These calculated values have been blurred a little, so none is exact.

If you need the binding energy (positive if they attract) (P_Si(+1) + C_i(-1) → P_Si–C_i(0)) for the P_{Si}-C_{i} complex in 4H-SiC, approximate DFT-HSE06 gives about 1.7 eV.
The approximate DFT-r2SCAN binding energy (positive if they attract) (N_O(-1) + Si_Zr(0) → N_O–Si_Zr(-1)) for the N_{O}-Si_{Zr} complex in monoclinic ZrO2 (#14) is about 0.24 eV.
Note on the K_{Sn}-Na_{Sn} complex in romarchite (SnO): binding energy (positive if they attract) (K_Sn(-1) + Na_Sn(-1) → K_Sn–Na_Sn(-2)) with approximate DFT-r2SCAN is about 0.4 eV.
In the case of Li on Ga's site next to Sc on Ga's site in wurtzite GaN (P63mc), the binding energy (positive if they attract) (Li_Ga(-1) + Sc_Ga(0) → Li_Ga–Sc_Ga(-1)) from approximate DFT-HSE06 is about 0.1 eV.
The approximate DFT-HSE06 data give the binding energy (positive if they attract) (N_Si(+1) + Pt_Si(0) → N_Si–Pt_Si(+1)) for the N_{Si}-Pt_{Si} complex in diamond cubic Si (#227) as about 1.07 eV.
The approximate DFT-r2SCAN value of the binding energy (positive if they attract) (Ba_Hf(0) + N_O(+2) → Ba_Hf–N_O(+2)) for the Ba_{Hf}-N_{O} complex in monoclinic HfO2 (#14) (remark: the host may rearrange around Ba_Hf(0)) is about 2.8 eV.
System: the F_{O}-V_{Mg} complex in cubic MgO (#225); functional: approximate DFT-HSE06; binding energy (positive if they attract) (Fermi level at mid-gap): 1.11 eV.
The binding energy (positive if they attract) (Fermi level at the conduction band's bottom) that approximate DFT-HSE06 assigns to the C_{O}-Ga_{Zr} complex in monoclinic ZrO2 (#14) is about 0.17 eV.
Approximate DFT-HSE06 predicts the binding energy (positive if they attract) (Fermi level at the conduction band's bottom) for the Be_{Si}-F_{i} complex in 4H-SiC (#186) (remark: Be_Si–F_i can rearrange into a lower defect) to be about -0.80 eV.
For the Ge_{Y}-V_{Y} complex in cubic Y2O3, the approximate DFT-HSE06 binding energy (positive if they attract) (Ge_Y(+1) + v_Y(-3) → Ge_Y–v_Y(-2)) is 1.4 eV.
The approximate DFT-HSE06 result for the binding energy (positive if they attract) (Fermi level at the conduction band's bottom) of the H_{i}-H_{i} complex in monoclinic HfZrO4 (#7, long-range-ordered alloy) is 0.0 eV.
In the approximate DFT-HSE06 description of the Sr_{Zr}-H_{i} complex in monoclinic ZrO2, the binding energy (positive if they attract) (Fermi level at the conduction band's bottom) is about 0.0 eV.
If you need the binding energy (positive if they attract) (Fermi level at mid-gap) for the V_{O}-H_{i} complex in monoclinic InGaZnO4 (#10, long-range-ordered alloy) (remark: v_O–H_i(+3) may not be converged), approximate DFT-HSE06 gives about 0.1 eV.
Approximate DFT-HSE06 predicts the binding energy (positive if they attract) (Mg_Zn(0) + Zn_i(+2) → Mg_Zn–Zn_i(+2)) for the Mg_{Zn}-Zn_{i} complex in wurtzite ZnO (#186) (remark: Mg_Zn–Zn_i(+2) has rearranged away from the named sites) to be -0.03 eV.
The approximate PBE0 prediction for the binding energy (positive if they attract) (Li_Ga(+1) + Zn_Ga(0) → Li_Ga–Zn_Ga(+1)) of the Li_{Ga}-Zn_{Ga} complex in monoclinic Ga2O3 (remark: the host may rearrange around Li_Ga–Zn_Ga(+1)) is 0.81 eV.
